Surrogate-model predictions

formula & symmetry & system & method & remark & result \\
\hline
monoclinic HfO2 & P21/c & Te_O-H_i complex & ML-HSE06 & - & binding energy of the pair in charge state +7 -0.95 eV \\
hafnon, HfSiO4 & - & nearest-neighbor pair of a nitrogen atom at an interstitial site and antimony substituting for hafnium & surrogate HSE06 & - & energy gain upon Sb_Hf(0) + N_i(-1) → Sb_Hf–N_i(-1) 1.52 eV \\
bulk hexagonal BN & - & O_N-W_B complex & ML-estimated HSE06 & shallow levels aren't counted & +1/0 level relative to the VBM 3.04 eV \\
germanium & - & Hf_Ge–V_Ge pair in charge state +2 & ML-estimated r2SCAN & - & migration energy 1.62 eV \\
zinc-blende SiGe & - & Bi on the Si sublattice next to the Cu_i defect, an ordered alloy & ML-predicted HSE06 & shallow levels aren't counted & ε(+2/0) above the valence band maximum 0.6 eV \\
wurtzite AlN & - & complex of Sr on the Al site and a Be_i interstitial & ML-predicted HSE06 & - & binding energy when E_F lies at the conduction band's bottom 0.43 eV \\
hexagonal GaN & - & P on Ga's site next to a vacancy of N & estimated HSE06 & - & energy gain upon P_Ga(+1) + v_N(+1) → P_Ga–v_N(+2) 0.55 eV \\
fluorite CaF2 & - & complex of B in place of one Ca atom and a Sr atom occupying a Ca site & ML-predicted HSE06 & - & neutral-state association energy 0.32 eV \\
rutile SnO2 & P42/mnm & Ta at a Sn site beside Nb on the Sn site & ML-predicted HSE06 & - & complex binding energy with E_F at the conduction band's bottom -0.22 eV \\
alpha-Al2O3 & R-3c & C_O-Cu_i complex & ML-HSE06 & - & complex binding energy, C_O(0) + Cu_i(+1) → C_O–Cu_i(+1) 1.6 eV \\
MgO & - & interstitially diffusing Ni carrying total charge +1, rock-salt & ML-predicted HSE06 & - & long-range migration barrier 0.27 eV \\
2H-MoS2 & - & La on the Mo sublattice paired with La on the Mo sublattice at nearest-neighbour distance & estimated HSE06 & - & binding energy of the -2 complex -0.21 eV \\
3C-SiC & - & In on C's site next to N on C's site & ML-predicted HSE06 & shallow levels aren't counted & transition level above valence band (+1/0) 1 eV \\
silicon & - & +3 state of Al(i) & ML-r2SCAN & - & migration enthalpy 0.93 eV \\
monoclinic ZrO2 & - & Ta on Zr's site next to interstitial Fe & surrogate HSE06 & shallow levels aren't counted & transition level above valence band (+2/+1) 3.41 eV \\
rutile (TiO2) & - & extra, interstitial Be atom beside substitutional Si on the Ti sublattice & ML-HSE06 & shallow levels aren't counted & +2/+1 thermodynamic level (from VBM) 3.1 eV \\
rhombohedral LaAlO3 & R-3c & C at a La site paired with interstitial Al & estimated HSE06 & shallow levels aren't counted & 0/-1 ionization level above the VBM 4.06 eV \\
sinoite (Si2N2O) & - & Na occupying one Si site immediately neighbouring a vacancy on the Si sublattice & ML-predicted HSE06 & - & binding energy (positive if they attract) (Fermi level at the conduction band's bottom) -4.17 eV \\
YF3 & Pnma & Au migration by the interstitial mechanism, orthorhombic, charge -1 & ML-estimated r2SCAN & - & activation energy for migration 0.94 eV \\
beta-Ga2O3 & C2/m & complex of Lu on the Ga site and S at an O site & surrogate HSE06 & - & association energy for Lu_Ga(0) + S_O(+4) → Lu_Ga–S_O(+4) -0.01 eV \\
α-quartz SiO2 & - & Y_Si-Be_i pair & ML-predicted HSE06 & shallow levels aren't counted & +1/-1 level below the conduction band minimum 1.55 eV \\
bixbyite In2O3 & - & K at an interstitial site in the first coordination shell of a single Cl interstitial & surrogate HSE06 & - & complex binding energy for total charge +2 -0.13 eV \\
zinc-blende ZnS & - & F on S's site next to In on Zn's site & surrogate HSE06 & shallow levels aren't counted & +2/0 level relative to the VBM 1.86 eV \\
zinc-blende GaAs & F$\bar{4}$3m, cubic & Cl in an interstitial position next to vanadium in an interstitial position & ML-estimated HSE06 hybrid DFT & - & binding energy of the complex (Cl$_{i}^{-1}$ + vanadium$_{i}^{+1}$ -> (Cl$_{i}$–vanadium$_{i}$)$^{0}$, > 0 is attractive) 1 eV \\
wurtzite ZnO & - & As atom occupying an O site next to substitutional P on the O sublattice & estimated HSE06 & shallow levels aren't counted & transition level above valence band (+3/+2) 0.21 eV \\
TiSi2 & Fddd & tungsten migration by the vacancy mechanism, C54, on Si's site, paired with a vacancy of Si & ML-estimated r2SCAN & - & migration barrier 2.14 eV \\
B3 AlAs & - & Be_Al-K_i complex & ML-estimated HSE06 & - & binding energy, neutral complex from neutral partners 2.63 eV \\
Hf0.5Zr0.5O2 in hafnia's polar orthorhombic form, with Hf and Zr in alternate (001) planes & - & selenium at an oxygen site beside a boron atom occupying a hafnium site & ML-HSE06 & - & equilibrium binding energy at mid-gap 1.85 eV \\
diamond (C) & - & I on C's site next to S on C's site & estimated HSE06 & - & E_B (neutral) 3.15 eV \\
SrTiO3 & - & +2 state of W on interstitial sites, tetragonal & ML-estimated HSE06 & - & activation energy for migration 2.05 eV \\
zinc-blende CdTe & - & W interstitial [+2] & surrogate r2SCAN & - & diffusion barrier 1.02 eV \\
zinc-blende InP & - & nearest-neighbor pair of substitutional oxygen on the phosphorus sublattice and arsenic at an indium site & estimated HSE06 & - & complex binding energy, As_In(0) + O_P(+1) → As_In–O_P(+1) 1.23 eV \\